Estimates for ideal, clean interfaces

Compound  Method  Remark  Result
NiGe(011)/PrNbO<sub>4</sub>(22-1)  ML-estimated r²SCAN+rVV10  this method failed a lab check: work of separation  interface separation energy 0.95 J m⁻²
Ti<sub>2</sub>InN(0001)/Hf<sub>3</sub>AlN(001)  ML-estimated r²SCAN+rVV10  -  interface separation energy 3.72 J m⁻²
Ti(10-11)/TiB<sub>2</sub>(0001)  ML-estimated r²SCAN+rVV10  -  interface separation energy 8.2 J m⁻²
Zn(0001)/LiO(10-12)  ML-estimated r²SCAN+rVV10  this method failed a lab check: work of separation  interface separation energy 1.36 J m⁻²
Fm-3m Cu(111) on Cmcm InVO4(010)  ML-estimated r²SCAN+rVV10  this method failed a lab check: work of separation  interface separation energy 1.09 J m⁻²
P63/mmc Lu(0001) on Cmcm NbB(001)  ML-estimated r²SCAN+rVV10  -  interface separation energy 3.67 J m⁻²
LaTe(100)/ZrS(001)  ML-estimated r²SCAN+rVV10  -  interface separation energy 0.77 J m⁻²
Be(0001)/AlGaAs<sub>2</sub>(100) [zincblende (110)]  ML-estimated r²SCAN+rVV10  this method failed a lab check: work of separation  interface separation energy 1.44 J m⁻²
V<sub>3</sub>S(110)/Ba<sub>2</sub>PbO<sub>4</sub>(001)  ML-estimated r²SCAN+rVV10  this method failed a lab check: work of separation  interface separation energy 2.82 J m⁻²
MoC(11-20)/GaF<sub>3</sub>(10-14)  ML-estimated r²SCAN+rVV10  this method failed a lab check: work of separation  interface separation energy 1.78 J m⁻²
Sr(111)/rock salt-type KCl(110)  ML-estimated r²SCAN+rVV10  this method failed a lab check: a work of adhesion's change between two substrates  work of interfacial separation per unit area 0.37 J m⁻²
NiAl(110)/BAs(100)  ML-estimated r²SCAN+rVV10  this method failed a lab check: work of separation  interface separation energy 2.19 J m⁻²
Pd(100)/Cu<sub>2</sub>CdSnS<sub>4</sub>(001)  ML-estimated r²SCAN+rVV10  this method failed a lab check: work of separation  interface separation energy 1.63 J m⁻²
TiN(100)/Rb<sub>2</sub>S(111)  ML-estimated r²SCAN+rVV10  this method failed a lab check: work of separation  interface separation energy 0.28 J m⁻²
YbIn(100)/ZrSi<sub>2</sub>(010)  ML-estimated r²SCAN+rVV10  -  interface separation energy 3.06 J m⁻²
P-4m2 Ga2AsP(100) [zincblende (110)] on P63/mmc YSF(10-10)  ML-estimated r²SCAN+rVV10  -  interface separation energy 0.76 J m⁻²
AuSn<sub>4</sub>(010)/BiF<sub>3</sub>(010)  ML-estimated r²SCAN+rVV10  this method failed a lab check: work of separation  interface separation energy 0.3 J m⁻²
Zr(10-11)/ThO<sub>2</sub>(110)  ML-estimated r²SCAN+rVV10  this method failed a lab check: work of separation  interface separation energy 1.64 J m⁻²
Pbca ZnAs(010) on P42/mnm MgF2(100)  ML-estimated r²SCAN+rVV10  -  interface separation energy 0.52 J m⁻²
NbRu(101)/TiSe<sub>2</sub>(0001)  ML-estimated r²SCAN+rVV10  -  interface separation energy 2.08 J m⁻²
MoSi<sub>2</sub>(101)/Ti<sub>3</sub>B<sub>4</sub>(001)  ML-estimated r²SCAN+rVV10  -  interface separation energy 3.96 J m⁻²
MoP(10-11)/Mo<sub>3</sub>B<sub>2</sub>(201)  ML-estimated r²SCAN+rVV10  -  interface separation energy 3.91 J m⁻²
CrSb(10-10)/SrMg<sub>2</sub>As<sub>2</sub>(10-11)  ML-estimated r²SCAN+rVV10  this method failed a lab check: work of separation  interface separation energy 0.44 J m⁻²
Zr<sub>3</sub>Si(100)/TbMg(100)  ML-estimated r²SCAN+rVV10  -  interface separation energy 2.68 J m⁻²
I4/mcm Mo2B(211) on I4/mmm NbPd3(112)  ML-estimated r²SCAN+rVV10  -  interface separation energy 4.26 J m⁻²
Ta<sub>2</sub>GaC(0001)/SrTiO<sub>3</sub>(100)  ML-estimated r²SCAN+rVV10  this method failed a lab check: work of separation  interface separation energy 3.03 J m⁻²
TiRu(111)/NiTe<sub>2</sub>(0001)  ML-estimated r²SCAN+rVV10  -  interface separation energy 2.64 J m⁻²
tetragonal MoO<sub>2</sub>(100)/Rb<sub>2</sub>HgO<sub>2</sub>(001)  ML-estimated r²SCAN+rVV10  this method failed a lab check: work of separation  interface separation energy 0.32 J m⁻²
Hf<sub>2</sub>Si(001)/BaCl<sub>2</sub>(100)  ML-estimated r²SCAN+rVV10  this method failed a lab check: work of separation  interface separation energy 0.92 J m⁻²
P42/mnm CoGa3(111) on R-3m KDyS2(10-14)  ML-estimated r²SCAN+rVV10  this method failed a lab check: work of separation  interface separation energy 0.86 J m⁻²
Pd<sub>2</sub>Si(10-10)/MgCl<sub>2</sub>(0001)  ML-estimated r²SCAN+rVV10  this method failed a lab check: work of separation  interface separation energy 0.36 J m⁻²
Pm-3m ThRh3(111) on Pm-3m SrHg(110)  ML-estimated r²SCAN+rVV10  -  interface separation energy 2.21 J m⁻²